Machine-learning estimates for known or invented materials (not calculations)

When zinc molybdenum oxide (Zn2MoO5) (Immm, No. 71) is calculated with ML-r²SCAN (remark: without LO-TO splitting), the highest optical phonon frequency at Γ is 885 1/cm. We ran ML-r²SCAN on gallium iridium vanadium oxide (Ga2IrV3O12) (P2_1/c, No. 14) (remark: without LO-TO splitting) and found that its highest optical phonon frequency at Γ is 955 1/cm. When zinc manganese fluoride (Zn2MnF6) (P-31m, No. 162) is calculated with ML-r²SCAN+U (remark: without LO-TO splitting), the highest optical phonon frequency at Γ is 460 1/cm. When CaNiAsCl (P4/nmm, No. 129) is calculated with ML-r²SCAN (remark: without LO-TO splitting), the highest optical phonon frequency at Γ is 272 1/cm. When samarium scandium oxide (Sm3Sc5O12) (P1, No. 1) is calculated with ML-r²SCAN (remark: without LO-TO splitting), the highest optical phonon frequency at Γ is 665 1/cm. When chromium niobium sulfide (CrNbS4) (P2/m, No. 10) is calculated with ML-r²SCAN+rVV10 (remark: without LO-TO splitting), the highest optical phonon frequency at Γ is 383 1/cm. We ran ML-r²SCAN+U on sodium rhodium oxide (NaRh2O4) (P6/mmm, No. 191) (remark: without LO-TO splitting) and found that its highest optical phonon frequency at Γ is 601 1/cm. We ran ML-r²SCAN+D4 on AlSrO2Br (I4mm, No. 107) (remark: without LO-TO splitting) and found that its highest optical phonon frequency at Γ is 734 1/cm. When rubidium zirconium arsenide (Rb2ZrAs2) (Ibam, No. 72) is calculated with ML-r²SCAN (remark: without LO-TO splitting), the highest optical phonon frequency at Γ is 291 1/cm. When RbGaSiS4 (P2_1/c, No. 14) is calculated with ML-r²SCAN+rVV10 (remark: without LO-TO splitting), the highest optical phonon frequency at Γ is 572 1/cm. We ran ML-r²SCAN on LaThSbSiO4 (P-1, No. 2) (remark: without LO-TO splitting) and found that its highest optical phonon frequency at Γ is 806 1/cm. We ran ML-r²SCAN on calcium manganese oxide (Ca6MnO5) (P6_3/mcm, No. 193) (remark: without LO-TO splitting) and found that its highest optical phonon frequency at Γ is 510 1/cm.